Estimates, from a fitted model

# ML-estimated elastic constant C12 [GPa]; ML-estimated compression modulus [GPa]; ML-estimated Debye temperature [K]; ML-estimated atomic volume [Å³]
ZnGa2 (P4_12_12) = 42 65 310 17.8
PtC = 180 234 320 11.7
Ga0.8Co6.32Mo0.792V0.088 = 160 195 440 11.6
Ni2SnGa = 130 135 270 14.1
Fe0.6575Ga1.9725Al0.18O4 = 150 204 560 10.5
Hg0.96Cd0.04Te = 40 43.2 140 34
GaCuNi2 = 140 167 410 11.7
MgAs2 = 33 41.1 270 24
Ni0.84Fe0.16 = 150 184 450 11.1
Ti3In = 90 106 360 18.1
AgCl0.9Sb0.1 = 31 36.3 140 22
Sn0.09Ge0.91 = 42 72 330 24
MnCoPd = 110 135 340 13.6
AgSn = 62 62 190 22
FeB0.89Ge0.11 = 140 234 660 8.8
CrPdSb = 90 97 230 18.9
YLi = 26 29.7 260 27
HoLa4Co3 = 24 44.9 160 25
Cs2AgBi0.94Sb0.06Cl6 (Fm-3m) = 21 27.2 160 32
Zn2Si = 47 77 410 17.4
K5La2Cl11 = 13 19.7 210 30
Nb3Ni = 120 204 360 16.3
GeS3 (Pm-3n) = 5.4 14.4 220 25
Rb9Er6Mg2I31 = 10 13.6 120 43
Ba4SrI10 = 14 20.6 130 42
Rb3Dy2Sr3O2F11 = 35 55 290 17.6
IrAu = 210 250 240 15.3
AgIr7 = 220 302 360 14.4
Lu3Xe2 = 19 34.5 150 32
InSbSe4 = 19 30.6 170 26
F2 = 3.6 4.01 160 15.2
LaRb5AgCl9 = 13 18.8 160 33